{"formula": "Zn₂CoLa₄", "sg": "C2/m", "xc": "ML-r²SCAN", "shear modulus [GPa]": 12.8}